The following values are all machine-learning estimates of the named functional's results, rather than calculations or measurements. Some random noise has been added.

In the case of Rh (111) on CaCO3 (10-14) with S at 13.7 atoms per nm² where the two meet (remark: not checked against measurements), the work of separation (relaxed separated slabs minus the joined interface, per unit area, with the impurity on its preferred side) from ML-r2SCAN meta-GGA is 0.2 J/m2.
Based on ML-r2SCAN meta-GGA, the interfacial work of separation (both surfaces relaxed, impurity retained by the one that binds it more strongly) for the Ba (110)/B-terminated VB2 (0001) interface with 10.0 F atoms per square nanometre (remark: not checked against measurements) is estimated at 2.4 J/m2.
For reference, the ML-HSE06 hybrid DFT sequential binding energy (energy with which the preformed neutral cluster holds one further neutral interstitial) for one Li atom in an interstitial position trapped by a monovacancy with three C substituted in its first shell in diamond cubic Si is 3.2 eV.
The ML-HSE06 hybrid DFT binding energy (positive if they attract) (between neutral defects) for a substitutional Cu impurity at the W site complexed with Fe at an interstitial site in 2H-tungsten disulfide is 2.7 eV.
The value we adopt for the ML-HSE06 hybrid DFT E_b (neutral defects, isolated defects minus complex) of a defect pair of Au on the Ga site and P on the O site in beta-gallium oxide (C2/m, no. 12) is 1.2 eV.
With ML-r²SCAN+rVV10, the interfacial work of separation (both surfaces relaxed, impurity retained by the one that binds it more strongly) for the Pb (111)/MgO (110) interface with 6.7e14 O atoms per square centimetre (remark: this method failed a lab check: a work of adhesion's change between two substrates) is 1.3 J/m2.
Entry for La on Al's site next to Si on Al's site in zinc-blende AlAs (F-43m): ML-HSE06 hybrid DFT binding energy (positive if they attract) (between neutral defects) = about 0.9 eV.
We report the ML-r2SCAN meta-GGA bulk-to-interface transfer energy (dopant energy at the best interface site minus that in the semiconductor) for an interface between YPd3 (relaxed from COD 1522384) and Si (100) containing Be substituting for Si (remark: an idealized interface) as -2.1 eV.
The predicted minimum segregation energy (interface minus semiconductor interior, at the most favourable site) for an interstitial Zn atom at the interface of Pd on Si (111) (remark: an idealized interface), using ML-r2SCAN meta-GGA, is -2.0 eV.
The entry for the Ir (111)/RuB2 (110) junction incorporating S at an areal density of 10.6 nm^-2 (remark: this method has passed no lab check, and failed one on pairs that react) records the ML-r²SCAN+rVV10 work of adhesion (energy per area to part the interface into relaxed surfaces, leaving the impurity where the energy is lower) as 1.4 J/m2.
With ML-r2SCAN meta-GGA, the impurity-modified work of separation for LaScO3 (001) coated with RuAl (110), with F at a dose of 3.2e14 cm^-2 at the boundary (remark: not checked against measurements) is 1.69 J/m2.
Based on ML-r2SCAN meta-GGA, the segregation energy (final minus initial energy as the dopant leaves the semiconductor interior for the best interface site) for one Be atom in place of a host Si atom sitting between the a-Ta0.7Ga0.3O2.2 film and the Si (100) surface (remark: an idealized interface; a learned potential made the glass) is estimated at -2.75 eV.
Within the ML-r2SCAN meta-GGA approximation, the interfacial segregation energy for the Ni5Ga3/Si (111) heterointerface hosting Be occupying one Si site (remark: an idealized interface) takes the value about -2.1 eV.
Q: What is the ML-r²SCAN+rVV10 relaxed film-substrate work of separation for CoAl (110) in contact with baddeleyite-structured ZrO2 (-111) across an interface containing 9.8 atoms of N per square nanometre (remark: this method failed a lab check: a work of adhesion's change between two substrates)? A: 2.0 J/m2.
Note that the ML-r2SCAN meta-GGA best-site segregation energy (interface minus semiconductor interior) for interstitial Cu located at the Si (100)/a-Hf0.5Zr0.5O1.45N0.36 boundary (remark: an idealized interface; a learned potential made the glass) is -1.2 eV.
This section concerns interstitial B located at the Si (111)/TiAl2 boundary (remark: an idealized interface), whose segregation energy in ML-r2SCAN meta-GGA is -2.78 eV.
The ML-HSE06 hybrid DFT functional places the interstitial trapping energy for the Au interstitial held at the dopant-decorated vacancy Sb4V in germanium (remark: all defects neutral) at 2.42 eV.
